| formula | space group | case | theory | remark | result |
|---|---|---|---|---|---|
| Sr0.5Pb0.5Zr0.75Hf0.25O3/Ba0.5Ca0.5Hf0.25Sn0.75O3 on Ba0.5Ca0.5Hf0.25Sn0.75O3(001) | - | - | an ML model of a dielectric-dependent hybrid + SOC | this method failed a lab check | valence-band offset (Sr₀.₅Pb₀.₅Zr₀.₇₅Hf₀.₂₅O₃ minus Ba₀.₅Ca₀.₅Hf₀.₂₅Sn₀.₇₅O₃) 1.55 eV |
| Fe₆Ga₂Al | C2/m | Ga–Al exchange defect, charge: 0 | ML-r²SCAN | - | energy required to interchange two atoms on nearby lattice sites -0.02 eV |
| GeSiB5 | C2 | Al on B's site, in the growth that favours it most | ML-r²SCAN with HSE06 band edges | further charges may be stable | E_form (EF at midgap) 2.67 eV |
| Ta4Al8C9Se6 | P-3m1 | - | ML-r²SCAN | - | ρ(300 K) 40.4 micro-ohm cm |
| Fm3̄m SrF₂(110)/I4̄ Cu₂ZnSnS₄(001) | - | - | ML-r²SCAN+rVV10 with HSE06 band edges | - | valence-band offset (SrF₂ minus Cu₂ZnSnS₄) -4.68 eV |
| Ta₂Pd₄Pt | C2/m | - | ML-r²SCAN | - | bulk elastic modulus 234 GPa |
| Ia3̄ Dy₂O₃(110)/P4₂/nmc HfO₂(100), coincidence cell 3 | - | - | ML-r²SCAN+rVV10 with HSE06 band edges | 4f levels left out | valence-band offset (Dy₂O₃ minus HfO₂) -0.15 eV |
| NiZnAs(210) surface | P4̄3m | - | ML-r²SCAN | - | surface energy per unit area 1.01 J m⁻² |